Machine-learning estimates, not calculations

When a silicon–nitrogen defect pair (Si_O–Nᵢ) in baddeleyite-type HfO₂ is calculated with surrogate HSE06, the binding energy (Si_O²⁺ + Nᵢ¹⁻ ⇌ (Si_O-Nᵢ)¹⁺, isolated defects minus complex) is 3.79 eV.